{"compound": "a-Zn0.74Al0.17Sn0.09Ox", "method": "ML-r2SCAN+rVV10", "remark": "a learned potential made the glass", "Young's modulus (Y) [GPa]": 103}
{"compound": "two-layer Bi2Te3", "method": "ML-r2SCAN+rVV10", "remark": "this method failed a lab check", "interfacial work of separation [J/m2]": 0.301}
{"compound": "Ga3Si2Sn2Ru2Pt", "space_group": "Cm, no. 8", "method": "ML-HSE06", "predicted VBM–CBM gap [eV]": 0.00}
{"compound": "Ca3BaMnO6", "space_group": "R-3c, no. 167", "system": "temperature: 300 K", "method": "ML-r2SCAN+U", "κL (isotopically pure) [W/mK]": 4.1}